Machine-learning estimates, not calculations

ML-predicted r2SCAN+rVV10 run on Im-3m Na(110) on Fd-3m C(111) (remark: this method failed a lab check: work of separation) finished: interface separation energy = 1.57 J/m2
ML-predicted r2SCAN+rVV10 run on P-1 HfZrO4(101) [baddeleyite (-101)] on R-3m NaLuS2(0001) finished: interface separation energy = 0.71 J/m2
ML-predicted r2SCAN+rVV10 run on NbIr (100) on top of Sm (0001) finished: interface separation energy = 4.08 J/m2
ML-predicted r2SCAN+rVV10 run on PbI2 (0001) on top of Sr3Ti2O7 (001) finished: interface separation energy = 0.25 J/m2
ML-predicted r2SCAN+rVV10 run on MgCu2 (111) on top of NbSe2 (0001) finished: interface separation energy = 1.57 J/m2
ML-predicted r2SCAN+rVV10 run on CdTe (100) on top of CdCl2 (0001) finished: interface separation energy = 0.18 J/m2
ML-predicted r2SCAN+rVV10 run on BaMg2P2 (10-11) on top of BaAgP (10-10) finished: interface separation energy = 0.8 J/m2
ML-predicted r2SCAN+rVV10 run on Pm-3m TbHg(111) on C2/m NbAs2(20-1) finished: interface separation energy = 2.5 J/m2
ML-predicted r2SCAN+rVV10 run on Nb (110) on top of BiCuS2 (001) (remark: this method failed a lab check: work of separation) finished: interface separation energy = 3.13 J/m2
ML-predicted r2SCAN+rVV10 run on YGa2 (10-11) on top of Ru (0001) finished: interface separation energy = 3.37 J/m2
ML-predicted r2SCAN+rVV10 run on TaAs (101) on top of LaMg (100) finished: interface separation energy = 2.78 J/m2
ML-predicted r2SCAN+rVV10 run on Pm-3m ZrRu(100) on Fm-3m Na2O(110) (remark: this method failed a lab check: work of separation) finished: interface separation energy = 1.97 J/m2
ML-predicted r2SCAN+rVV10 run on TaMoN (001) on top of TbNiSb (100) (remark: this method failed a lab check: work of separation) finished: interface separation energy = 1.85 J/m2
ML-predicted r2SCAN+rVV10 run on In (101) on top of Co2B (110) finished: interface separation energy = 3.07 J/m2
ML-predicted r2SCAN+rVV10 run on Nd2O2S (0001) on top of cubic ZnS (110) finished: interface separation energy = 0.65 J/m2
ML-predicted r2SCAN+rVV10 run on Ce(111) on C-ended W2C(110) (ζ-Fe2N structure) (remark: this method has passed no lab check, and failed one on pairs that react) finished: work of interfacial separation per unit area = 4.11 J/m2
ML-predicted r2SCAN+rVV10 run on R-3m CuRhO2(01-12) on Fm-3m GeTe(111) finished: interface separation energy = 1.11 J/m2
ML-predicted r2SCAN+rVV10 run on RbLuSe2 (10-14) on top of KLaTe2 (0001) finished: interface separation energy = 0.34 J/m2
ML-predicted r2SCAN+rVV10 run on TaB2 (0001) on top of KF (100) (remark: this method failed a lab check: work of separation) finished: interface separation energy = 0.38 J/m2
ML-predicted r2SCAN+rVV10 run on ZnGeP2 (101) on top of AlP (110) finished: interface separation energy = 1.11 J/m2
ML-predicted r2SCAN+rVV10 run on Pd7Se2 (001) on top of WO3 (001) (remark: this method failed a lab check: work of separation) finished: interface separation energy = 0.81 J/m2
ML-predicted r2SCAN+rVV10 run on Fm-3m CdF2(111) on Pa-3 MgSe2(100) finished: interface separation energy = 0.76 J/m2
ML-predicted r2SCAN+rVV10 run on NiSb (10-10) on top of SiTe2 (0001) finished: interface separation energy = 0.45 J/m2
ML-predicted r2SCAN+rVV10 run on Co2FeGa (100) on top of AgCuS (010) (remark: this method failed a lab check: work of separation) finished: interface separation energy = 2.56 J/m2
ML-predicted r2SCAN+rVV10 run on BiTi8O7 (010) on top of AlF3 (11-20) (remark: this method failed a lab check: work of separation) finished: interface separation energy = 0.96 J/m2
ML-predicted r2SCAN+rVV10 run on Ca (111) on top of TaB2 (0001) finished: interface separation energy = 2.9 J/m2
ML-predicted r2SCAN+rVV10 run on P63/mmc Ta2AlC(0001) on P-43m Cu3VSe4(110) (remark: this method failed a lab check: work of separation) finished: interface separation energy = 2.16 J/m2
ML-predicted r2SCAN+rVV10 run on Pd(001) on SiO2(101) (α-cristobalite structure) (remark: this method failed a lab check: a work of adhesion's change between two substrates) finished: work of interfacial separation per unit area = 0.37 J/m2
ML-predicted r2SCAN+rVV10 run on P63/mmc Be(10-10) on Fm-3m LaBi(100) finished: interface separation energy = 1.41 J/m2
ML-predicted r2SCAN+rVV10 run on Fm-3m Pb(111) on R-3m B6As(01-12) (remark: this method failed a lab check: work of separation) finished: interface separation energy = 1.51 J/m2
ML-predicted r2SCAN+rVV10 run on BaSe3 (100) on top of KLaS2 (10-11) finished: interface separation energy = 0.8 J/m2
ML-predicted r2SCAN+rVV10 run on Fm-3m Ir(111) on Pm-3m KMgH3(110) (remark: this method failed a lab check: work of separation) finished: interface separation energy = 2.09 J/m2